Task: estimate the ML-PBEsol result for Hf5BN3 [P3m1].
Answer: bulk modulus 220 GPa